A fitted model's guesses for possibly hypothetical materials (not calculations)

At the ML-r2SCAN and r2SCAN+rVV10 level, Ga4B2Mo2WS12 (space group P-3m1) shows an ε∞ of 7.95.
According to ML-r2SCAN meta-GGA, Tb2BaO4 (space group Pnma) has an ε∞ of 4.06.
According to ML-r2SCAN meta-GGA, Cu4Tm3NaSe7 (space group C2/c) has an ε∞ (r2SCAN) of 8.2.
According to ML-r2SCAN meta-GGA, WZrLi2N4 (space group Pc) has an ε∞ (r2SCAN) of 6.29.